Rough figures, taken from calculations and perturbed at random

- ZrSiO4 (I41/amd), F migration by the vacancy mechanism, zircon-type, on O's site, paired with a vacancy of O, charge +3: approximate HSE06 (remark: The r2SCAN search in 324 sites also met a path whose top is at only about 2.3 eV) 3D migration barrier 3.18 eV